A fitted model's guesses for possibly hypothetical materials:

NaMn3Fe6Si4 in I-4m2 by ML-r2SCAN -> bulk modulus 101 GPa
C7H7ClN2 in Cc by ML-r2SCAN+rVV10 -> bulk modulus 13 GPa